ML estimates for known or invented materials:

- Sc3SbO7 (space group C2221), Sb and Sc on each other's sites, charge: 0: ML-r²SCAN energy to exchange two nearby atoms 1.48 eV
- PtPd₄Sc₅ (space group P4/mmm), Pt_Pd + Pd_Pt antisite pair, charge: 0: ML-r²SCAN energy to exchange two nearby atoms 0.01 eV
- Pr3ZrSb5 (space group P63/mcm), Sb and Zr on each other's sites, charge: 0: ML-r²SCAN energy to exchange two nearby atoms 3.02 eV
- ZnLi₂SiS₄ (space group Pc), Li_Zn + Zn_Li antisite pair, charge: 0: ML-r²SCAN energy to exchange two nearby atoms 0.60 eV
- Ru₄BHf₂ (space group Cmcm), B_Ru + Ru_B antisite pair, charge: 0: ML-r²SCAN energy to exchange two nearby atoms 3.55 eV
- CoBiBaO₄ (space group P1̄), Bi_Ba + Ba_Bi antisite pair, charge: 0: ML-r2SCAN+U energy to exchange two nearby atoms 1.29 eV
- Cu2ZnTeS4 (space group P-1), Cu and Zn on each other's sites, charge: 0: ML-r²SCAN energy to exchange two nearby atoms 0.13 eV
- Zn2Ag4SnGeTe8 (space group I-42m), Ag and Zn on each other's sites, charge: 0: ML-r²SCAN energy to exchange two nearby atoms 0.04 eV
- Pt₅Pd₃₁VMg₄ (space group P321), Pd_Mg + Mg_Pd antisite pair, charge: 0: ML-r²SCAN energy to exchange two nearby atoms 0.06 eV
- Pd5AuAl3 (space group P63/mcm), Al and Au on each other's sites, charge: 0: ML-r²SCAN energy to exchange two nearby atoms 0.57 eV
- Sn₆Y₃N₁₁ (space group P4bm), Sn_Y + Y_Sn antisite pair, charge: 0: ML-r²SCAN energy to exchange two nearby atoms 1.83 eV
- ordered In₀.₅Ga₀.₅As (space group P4̄m2), Ga_In + In_Ga antisite pair, charge: 0: ML-r2SCAN+rVV10 energy to exchange two nearby atoms -0.10 eV